Machine-learning estimates, not calculations

Formula  Method  Remark  Result
CuAl(001) (C2/m) on top of Ca4P2O(001) (I4/mmm)  surrogate r²SCAN+rVV10  this method failed a lab check: work of separation  work per unit area to separate the interface into two free surfaces 1.69 J/m²
NiSi2(110) (Fm-3m) on top of CoAl(100) (Pm-3m)  surrogate r²SCAN+rVV10  -  work per unit area to separate the interface into two free surfaces 4.85 J/m²
Li(110) on N-ended MoN(11−20) (δ-MoN structure)  surrogate r²SCAN+rVV10  this method has passed no lab check, and failed one on pairs that react  reversible work per unit area to separate the interface into two free surfaces 2.29 J/m²
Sc(0001) on Si2N2O(010) (sinoite structure)  surrogate r²SCAN+rVV10  this method failed its lab check  reversible work per unit area to separate the interface into two free surfaces 3.27 J/m²
CoO-terminated delafossite-type PtCoO2(01−11) with a Ta(110) overlayer  surrogate r²SCAN+rVV10  this method has passed no lab check, and failed one on pairs that react  reversible work per unit area to separate the interface into two free surfaces 4.28 J/m²
V5Si3(100) (I4/mcm) on top of Co(10-11) (P6_3/mmc)  surrogate r²SCAN+rVV10  -  work per unit area to separate the interface into two free surfaces 4.58 J/m²
NbB2(0001) (P6/mmm) on top of SrCl2(111) (Fm-3m)  surrogate r²SCAN+rVV10  this method failed a lab check: work of separation  work per unit area to separate the interface into two free surfaces 0.69 J/m²
Cu(110) (Fm-3m) on top of AgAlO2(10-10) (P6_3/mmc)  surrogate r²SCAN+rVV10  this method failed a lab check: work of separation  work per unit area to separate the interface into two free surfaces 1.23 J/m²
Cmce Ga(111) on Im-3m Li(111)  surrogate r²SCAN+rVV10  -  work per unit area to separate the interface into two free surfaces 1.91 J/m²
NbC(100) (Fm-3m) on top of YNiBi(110) (F-43m)  surrogate r²SCAN+rVV10  this method failed a lab check: work of separation  work per unit area to separate the interface into two free surfaces 1.69 J/m²
La2BiO2(103) (I4/mmm) on top of Cr3C2(001) (Pnma)  surrogate r²SCAN+rVV10  -  work per unit area to separate the interface into two free surfaces 1.98 J/m²
I41/amd WB(001) on R-3m Sb(0001)  surrogate r²SCAN+rVV10  -  work per unit area to separate the interface into two free surfaces 1.38 J/m²
HfIr3(111) (Pm-3m) on top of NbAu2(10-10) (P6/mmm)  surrogate r²SCAN+rVV10  -  work per unit area to separate the interface into two free surfaces 5.72 J/m²
LuMg(100) (Pm-3m) on top of ZnTe(110) (F-43m)  surrogate r²SCAN+rVV10  this method failed a lab check: work of separation  work per unit area to separate the interface into two free surfaces 2.05 J/m²
La2O3(01-11) (P-3m1) on top of InSe(0001) (P6_3/mmc)  surrogate r²SCAN+rVV10  -  work per unit area to separate the interface into two free surfaces 0.37 J/m²
MnF2(100) (P4_2/mnm) on top of CaS(100) (Fm-3m)  surrogate r²SCAN+rVV10  -  work per unit area to separate the interface into two free surfaces 0.63 J/m²
Im-3m Mo(110) on Fm-3m CeO2(111)  surrogate r²SCAN+rVV10  this method failed a lab check: work of separation  work per unit area to separate the interface into two free surfaces 2.46 J/m²
P3121 BiPO4(10-10) on F-43m ScPtSb(110)  surrogate r²SCAN+rVV10  -  work per unit area to separate the interface into two free surfaces 1.59 J/m²
Pbcn Mo2C(101) on Pm-3n Nb3Pt(111)  surrogate r²SCAN+rVV10  -  work per unit area to separate the interface into two free surfaces 5.23 J/m²
scheelite-type PbWO4(001) with a Sr(001) overlayer  surrogate r²SCAN+rVV10  this method failed a lab check: a work of adhesion's change between two substrates  reversible work per unit area to separate the interface into two free surfaces 1.09 J/m²
Cmcm CaAg(111) on Fm-3m BaF2(110)  surrogate r²SCAN+rVV10  this method failed a lab check: work of separation  work per unit area to separate the interface into two free surfaces 0.69 J/m²
PtTe2(0001) (P-3m1) on top of PtSn(10-10) (P6_3/mmc)  surrogate r²SCAN+rVV10  -  work per unit area to separate the interface into two free surfaces 0.7 J/m²
Co(0001) (P6_3/mmc) on top of K2UO4(001) (I4/mmm)  surrogate r²SCAN+rVV10  this method failed a lab check: work of separation  work per unit area to separate the interface into two free surfaces 0.44 J/m²
Cd(10-11) (P6_3/mmc) on top of Mn5Ge3(10-10) (P6_3/mcm)  surrogate r²SCAN+rVV10  -  work per unit area to separate the interface into two free surfaces 1.66 J/m²
Be(10-10) (P6_3/mmc) on top of PtCoO2(0001) (R-3m)  surrogate r²SCAN+rVV10  -  work per unit area to separate the interface into two free surfaces 6.19 J/m²
Si(100) (Fd-3m) on top of Sr2Nb2O7(010) (Cmc2_1)  surrogate r²SCAN+rVV10  -  work per unit area to separate the interface into two free surfaces 1.13 J/m²
Bi(01-12) (R-3m) on top of PbClF(001) (P4/nmm)  surrogate r²SCAN+rVV10  this method failed a lab check: work of separation  work per unit area to separate the interface into two free surfaces 0.22 J/m²
Pm-3m SrMg(110) on C2/m Ni3Sn4(20-1)  surrogate r²SCAN+rVV10  -  work per unit area to separate the interface into two free surfaces 1.89 J/m²
CoAl(100) (Pm-3m) on top of TiB2(10-12) (P6/mmm)  surrogate r²SCAN+rVV10  -  work per unit area to separate the interface into two free surfaces 5.81 J/m²
ScAlN2(110) (Pmc2_1) [wurtzite (10-10)] on top of GaPO4(10-12) (P3_121)  surrogate r²SCAN+rVV10  -  work per unit area to separate the interface into two free surfaces 2.06 J/m²
LaSn3(110) (Pm-3m) on top of RuAl2(111) (Fddd)  surrogate r²SCAN+rVV10  this method failed a lab check: work of separation  work per unit area to separate the interface into two free surfaces 1.88 J/m²
TiIr3(100) (Pm-3m) on top of TaSb2(10-1) (C2/m)  surrogate r²SCAN+rVV10  -  work per unit area to separate the interface into two free surfaces 2.82 J/m²